compound	theory	remark	Schottky barrier to the conduction band [eV]
NbN(100)–1L ZrSe₃ interface	ML-r²SCAN+rVV10 with HSE06 band edges	this method failed a lab check	0.30